Output of a DFT surrogate for real and hypothetical materials.

Within ML-r²SCAN+rVV10, the Cd(10-10)/monolayer MoS2 junction is found to have an unrelaxed work of adhesion of 0.44 J m-2.
Within ML-r²SCAN+rVV10, monolayer Bi2Se3 on VTe2 is found to have an unrelaxed work of adhesion of 0.26 J m-2.
Within ML-r²SCAN+rVV10, the Mg(0001)/monolayer GaTe junction is found to have an unrelaxed work of adhesion of 0.23 J m-2.
the Cd(0001)/monolayer SnSe2 junction was studied in ML-r²SCAN+rVV10, where its unrelaxed work of adhesion equals 0.67 J m-2.
Within ML-r²SCAN+rVV10, the ZrTe2/monolayer BiOCl junction is found to have an unrelaxed work of adhesion of 0.21 J m-2.
Within ML-r²SCAN+rVV10, the Sn(100)/monolayer SnSe junction is found to have an unrelaxed work of adhesion of 0.55 J m-2.
monolayer α-In2Se3 (octahedral In down) on TaN(110) was studied in ML-r²SCAN+rVV10, where its unrelaxed work of adhesion equals 4.54 J m-2.
Within ML-r²SCAN+rVV10, the NbN(100)/monolayer SnS junction is found to have an unrelaxed work of adhesion of 1.60 J m-2.
Within ML-r²SCAN+rVV10, the NbC(100)/monolayer PtTe2 junction is found to have an unrelaxed work of adhesion of 0.88 J m-2.
Within ML-r²SCAN+rVV10, the Hf(0001)/monolayer MoTe2 junction is found to have an unrelaxed work of adhesion of 1.57 J m-2.
Within ML-r²SCAN+rVV10, the Bi(01-12)/monolayer ZrS2 junction is found to have an unrelaxed work of adhesion of 0.38 J m-2.
the Ir(111)/monolayer WSSe (Se side down) junction was studied in ML-r²SCAN+rVV10, where its unrelaxed work of adhesion equals 0.98 J m-2.